Estimates for ideal, clean interfaces

crystal, theory, remark, work per unit area to separate the interface into two free surfaces [J m-2]
TaS2 (0001) (P63/mmc) covered by Fe2B (101) (I4/mcm), surrogate r²SCAN+rVV10, -, 1.4
P42/mnm TaO2(100) on P6/mmm SrPd5(10-10), surrogate r²SCAN+rVV10, -, 1.2
MgB4 (101) (Pnma) covered by CaTe (100) (Fm-3m), surrogate r²SCAN+rVV10, -, 1
CuAl (11-2) (C2/m) covered by SrGa4 (103) (I4/mmm), surrogate r²SCAN+rVV10, -, 1.9
Pt2Si (112) (I4/mmm) covered by Mg (0001) (P63/mmc), surrogate r²SCAN+rVV10, -, 2.8
Ti8C5 (01-12) (R-3m) covered by YNi2 (111) (Fd-3m), surrogate r²SCAN+rVV10, -, 2.7
Ge4As2Te7 (0001) (R-3m) covered by ScSb (100) (Fm-3m), surrogate r²SCAN+rVV10, this method failed a lab check: work of separation, 0.4
CaMg2As2 (0001) (P-3m1) covered by TlF (100) (Pbcm), surrogate r²SCAN+rVV10, -, 0.6
K2PtCl4 (111) (P4/mmm) covered by Hf (10-10) (P63/mmc), surrogate r²SCAN+rVV10, this method failed a lab check: work of separation, 2.6
LuRh2 (100) (Fd-3m) covered by Pd4Se (001) (P-421c), surrogate r²SCAN+rVV10, -, 4.7
Im-3m Cr(100) on P4/nmm SrTiN2(001), surrogate r²SCAN+rVV10, this method failed a lab check: work of separation, 1.1
BaSiO3 (001) (P212121) covered by FePt (101) (P4/mmm), surrogate r²SCAN+rVV10, this method failed a lab check: work of separation, 0.9
TiSi2 (001) (Fddd) covered by MnPt (110) (P4/mmm), surrogate r²SCAN+rVV10, -, 3.6
Im-3m Li(110) on I4/mmm Y2BiO2(001), surrogate r²SCAN+rVV10, -, 1.9
Ba2ZrS4 (001) (I4/mmm) covered by W5Si3 (100) (I4/mcm), surrogate r²SCAN+rVV10, this method failed a lab check: work of separation, 1.3
Li3P (10-10) (P63/mmc) covered by Cr2AlC (0001) (P63/mmc), surrogate r²SCAN+rVV10, this method failed a lab check: work of separation, 2
PbSe (110) (Fm-3m) covered by V3Sb (110) (Pm-3n), surrogate r²SCAN+rVV10, this method failed a lab check: work of separation, 2.7
Fm-3m MgO(100) on Fm-3m Li2Te(110), surrogate r²SCAN+rVV10, -, 0.3
Zr3AlN (001) (Cmcm) covered by PdHg (101) (P4/mmm), surrogate r²SCAN+rVV10, -, 2.8
MgAl2C2 (0001) (P-3m1) covered by HfSiS (001) (P4/nmm), surrogate r²SCAN+rVV10, this method failed a lab check: work of separation, 0.6
Ag (111) (Fm-3m) covered by VTc (100) (Pm-3m), surrogate r²SCAN+rVV10, -, 2.9
InP (100) (F-43m) covered by VB (010) (Cmcm), surrogate r²SCAN+rVV10, this method failed a lab check: work of separation, 3.6
Im-3m Nb(100) on C2/m NbAs2(20-1), surrogate r²SCAN+rVV10, -, 4
LuNbO4 (010) (C2/c) covered by GeAsSe (001) (Pnna), surrogate r²SCAN+rVV10, -, 0.3
I4/mmm Y2BiO2(001) on R-3m RbTmO2(10-11), surrogate r²SCAN+rVV10, this method failed a lab check: work of separation, 0.5
MgRh2O4 (100) (Fd-3m) covered by Ga4GeO8 (001) (C2/m), surrogate r²SCAN+rVV10, -, 2.1
GaAs (110) (F-43m) covered by Th (100) (Fm-3m), surrogate r²SCAN+rVV10, this method failed a lab check: work of separation, 2.1
ZrRh3 (110) (Pm-3m) covered by PrHg (110) (Pm-3m), surrogate r²SCAN+rVV10, -, 3.8
HfO2 (100) (P42/nmc) covered by LuNbO4 (010) (C2/c), surrogate r²SCAN+rVV10, -, 1.1
MnPS3 (001) (C2/m) covered by Al (111) (Fm-3m), surrogate r²SCAN+rVV10, this method failed a lab check: work of separation, 0.4
I4/mmm VNi3(001) on Pnma PdGe(101), surrogate r²SCAN+rVV10, -, 3.7
ZnSb2O6 (100) (P42/mnm) covered by Mg2Si (110) (Fm-3m), surrogate r²SCAN+rVV10, -, 2.9